Learned estimates of DFT results for real and hypothetical materials (not calculations):

crystal & space group & system & theory & result \\
\hline
LiSm2Ni2 & P4/mbm & (211) surface & ML-r2SCAN & γ$_{surf}$ 1.0 J m-2 \\
Nd4TiGe3S14 & R3c & - & ML-r2SCAN & ε$_{∞}$ (r2SCAN) 7.5 \\